crystal & symmetry & case & functional & remark & result \\
\hline
Al0.46La0.34Ti0.2O1.6 glass & - & - & ML-r2SCAN+rVV10 & a learned potential made the glass & ΔE_f -3.5 eV per atom \\
CaPdTl2 & Cmcm & - & ML-PBEsol, from the Fermi surface & - & ⟨ħω_p⟩ 4.8 eV \\
half-Heusler ZrCoBi(110)/cubic NiMnSb(100) & - & - & ML-r2SCAN+rVV10 & this method failed a lab check & work of separation 2.9 J/m² \\
SnV/a-Al2O3 stack, with 7 O/nm² at the interface & - & - & ML-r²SCAN & a learned potential made the glass & W_sep (unrelaxed) 1.7 J/m² \\
cubic lithium chloride (100) deposited on tetragonal barium peroxide (001) & - & - & ML-r2SCAN+rVV10 with HSE06 band edges & - & valence band offset (film relative to the substrate) -1.7 eV \\
Y3Pd6InNi2 & Fm-3m, no. 225 & - & ML-r²SCAN & - & formation energy from the elements -0.7 eV per atom \\
emplectite (BiCuS2) & - & Pb_Bi defect & ML-r2SCAN+rVV10 with HSE06 band edges & further charges may be stable & E(0/−) - E_VBM 0.0 eV \\
bilayer TaSe2 & - & - & ML-r2SCAN+rVV10 & this method failed a lab check & work of separation 0.36 J/m² \\
amorphous Sn42W35Al14Zn9 oxide & - & - & ML-r²SCAN & a learned potential made the glass & zero-frequency dielectric constant 12 \\
C2/c Nb2O5(111) on P63mc HgS(11-20) & - & - & ML-r2SCAN+rVV10 with HSE06 band edges & - & valence band offset (film relative to the substrate) -2.1 eV \\
amorphous Te51Al28Ta21 oxide & - & - & ML-r2SCAN+rVV10 & a learned potential made the glass & elastic modulus 64 GPa \\
BaRa3Nb8O24 & Cmcm, no. 63 & - & ML-r²SCAN & - & bulk modulus 121 GPa \\
bilayer Nb2Se6I & - & - & ML-r2SCAN+rVV10 & this method failed a lab check & work of separation 0.29 J/m² \\
amorphous Ti39Ba23Nb20Zr18 oxide & - & - & ML-r²SCAN & a learned potential made the glass & zero-frequency dielectric constant 21 \\
Pb(001) on ZrN(001) (rock salt structure) & - & - & ML-r2SCAN+rVV10 & this method failed a lab check & work of separation 1.2 J/m² \\
amorphous Ga67La17Zr16 oxide & - & - & ML-r2SCAN+rVV10 & a learned potential made the glass & density ρ 5.4 g/cm³ \\
Pb7TeO13 & R3m, no. 160 & (01-18) surface plane, from the bulk band edges & ML-HSE & - & ionization energy 6.0 eV \\
cubic potassium bromide (100) deposited on cubic lithium chloride (100) & - & - & ML-r2SCAN+rVV10 with HSE06 band edges & - & valence band offset (film relative to the substrate) 0.9 eV \\
Pt3GeO5 & R-3m, no. 166 & - & ML-r2SCAN+rVV10 & - & estimated band gap 0.0 eV \\
Rb2Na3TlZn3As2O10 & P1, no. 1 & - & ML-r²SCAN & - & electron effective mass 1.1 m₀ \\
MgCrO4 & Cmcm & Fe on Mg's site & ML-r2SCAN with HSE06 band edges & further charges may be stable & E(+/0) - E_VBM 2.4 eV \\
BaMo3O10 (barium trimolybdate) & P21/c, no. 14 & (102) surface plane, from the bulk band edges & ML-r²SCAN & - & ionization energy 7.6 eV \\
moëloite (Pb6Sb6S17) & - & temperature: 300 & ML-r²SCAN & - & average lattice thermal conductivity κ_L at room temperature without isotope scattering (Boltzmann transport equation, r2SCAN) 0.5 W/mK \\
monoclinic zirconia(11-1) deposited on 3R-CuCrO2(1-102) & - & - & ML-r2SCAN+rVV10 with HSE06 band edges & - & valence band offset (film relative to the substrate) -2.0 eV \\